Surrogate-model predictions for possibly hypothetical materials (not simulated directly):

compound, space group, system, functional, remark, result
C14H15NO, P-1, -, ML-r2SCAN+rVV10, -, heat of formation -0.09 eV atom⁻¹
Mg3RhGa, Cmcm, -, ML-r2SCAN, -, bare plasma frequency ωpl 4.67 eV
(130) Ge2 Hf2 Ru1 surface, C2/m, -, ML-r2SCAN, -, surface energy σ 1.66 J m⁻²
"junction between AlGaSb (Al content 18.75%) and In0.1875Al0.8125As0.6875Sb0.3125, pseudomorphic on GaSb(001)", -, -, ML-HSE06 with spin–orbit coupling, this method failed a lab check, hole barrier from Al0.1875Ga0.8125Sb into In0.1875Al0.8125As0.6875Sb0.3125 0.50 eV
amorphous Al0.92Y0.08O1.05N0.3, -, -, an ML model of a learned potential, -, density 3.22 g/cc
Cl12 Cs1 Fr1 Ir2 K2, P-3m1, -, ML-r2SCAN+rVV10, -, hole mass 7.6 m_e
amorphous Se87Zr8As5, -, -, ML-r2SCAN, a learned potential made the glass, dielectric constant κ (static) 10.0
Li2ZrO3 (lithium zirconate), C2/m, (001) facet, ML-r2SCAN, -, surface energy σ 0.81 J m⁻²
"amorphous GeO2-Y2O3-Al2O3-SiO2 (22.2 mol% Y2O3, 16.7 mol% Al2O3 and 13.9 mol% SiO2, balance GeO2)", -, -, ML-r2SCAN with HSE06's shift, a learned potential made the glass; this method failed a lab check, predicted optical band gap Eg from the Tauc plot 5.16 eV
Ag3 S4 Ta1, Pmn21, -, ML-r2SCAN, -, predicted band gap Eg 1.69 eV
GaVO4, Pnma, at 300 K, ML-r2SCAN, -, isotopically pure κph 6.4 W/(m·K)
cubic ZnS(110)/Ba2ZrS4(001) stack, -, -, ML-r2SCAN+rVV10, this method failed a lab check, work of separation (WoS) 0.51 J m⁻²